These calculated values have been blurred a little, so none is exact

theta-alumina, Ga–H complex (Ga_{Al}–H_{i}); approximate hybrid DFT (HSE06); E(−1/+1) - E_VBM: 4.53 eV
gallium nitride (GaN), C–Mn complex (C_{Ga}–Mn_{Ga}); approximate hybrid DFT (HSE06); E(+1/+2) - E_VBM: 0.12 eV
HfO2 (Pca21), Al on Hf's site next to Si on Hf's site; approximate hybrid DFT (HSE06) (remark: the host may rearrange around Al_Hf–Si_Hf(+1); the host may rearrange around Al_Hf–Si_Hf(+2)); E(+1/+2) - E_VBM: 0.3 eV
ordered Hf0.5Zr0.5O2 (Pc), Ga–Si complex (Ga_{Hf}–Si_{Hf}), ordered alloy structure; approximate hybrid DFT (HSE06) (remark: the host may rearrange around Ga_Hf–Si_Hf(+1); the host may rearrange around Ga_Hf–Si_Hf(+2)); E(+1/+2) - E_VBM: 0.66 eV
diamond (carbon), O–Sn complex (O_{C}–Sn_{C}); approximate hybrid DFT (HSE06); E(0/+1) - E_VBM: 1.28 eV
beta-Ga2O3 (C2/m), interstitial O next to interstitial O; approximate hybrid DFT (HSE06); E(0/+2) - E_VBM: 1.15 eV
aluminum nitride (AlN), O–Sc complex (O_{N}–Sc_{Al}); approximate hybrid DFT (HSE06); E(−1/0) - E_VBM: 5 eV
monoclinic zirconia (P21/c), Ta–H complex (Ta_{Zr}–H_{i}); approximate hybrid DFT (HSE06); E(0/+2) - E_VBM: 4.27 eV